| compound | symmetry | case | functional | lattice thermal conductivity along the c axis [W m-1 K-1] |
|---|---|---|---|---|
| TiSiSn4Te4S4 | P-1, #2 | at 300 K | ML-r²SCAN+rVV10 | 0.65 |
| Eu4SCl6 | P63mc, #186 | at 300 K | ML-r²SCAN+rVV10 | 0.89 |
| CuBa2TeS6 | I4/mmm, #139 | at 300 K | ML-DFT (r2SCAN) | 0.83 |
| PaMg5N5 | C2/m, #12 | at 300 K | ML-DFT (r2SCAN) | 5.7 |
| Ba3CoGdO6 | R-3 | at 300 K | ML-DFT (r2SCAN) | 5.6 |
| PtMnBa2O6 | P-3m1, #164 | at 300 K | ML-r²SCAN+U | 17.5 |
| BaSrO2 | P3121 | at 300 K | ML-DFT (r2SCAN) | 2.53 |
| NbLaBa2O6 | C2/m, #12 | at 300 K | ML-DFT (r2SCAN) | 1.28 |
| PbBi2S2O5 | P-3m1, #164 | at 300 K | ML-DFT (r2SCAN) | 0.85 |
| Y2NBr3 | I4mm, #107 | at 300 K | ML-DFT (r2SCAN) | 1.07 |
| W4SnCoLi2O11 | C2, #5 | at 300 K | ML-r²SCAN+U | 3.33 |
| Ba2Ni(SbO3)2 | P-1 | at 300 K | ML-r²SCAN+U | 1.29 |
| FeScCs4F10 | P-1, #2 | at 300 K | ML-r²SCAN+U | 0.61 |
| Hf7Sr2O16 | P-1, #2 | at 300 K | ML-DFT (r2SCAN) | 5.9 |
| La2CN2S2 | C2/m, #12 | at 300 K | ML-DFT (r2SCAN) | 4.9 |
| CdYRbSe3 | Cmcm, #63 | at 300 K | ML-r²SCAN+rVV10 | 1.28 |